Task: estimate the ML-r2SCAN result for AgGe<sub>2</sub> (Pnnm).
Answer: universal anisotropy index 2.69

Task: estimate the ML-r2SCAN+rVV10 result for Ca<sub>3</sub>Zn<sub>2</sub>Sb<sub>2</sub>As<sub>2</sub> (C2/m).
Answer: reflectance (633 nm) 37.3 %